Surrogate-model predictions

Q: What does ML-HSE06 give for a complex of beryllium at a silicon site and an extra, interstitial hydrogen atom in 3C-SiC (remark: shallow levels aren't counted)?
A: The 0/-1 charge-state transition energy above the VBM is 0.45 eV.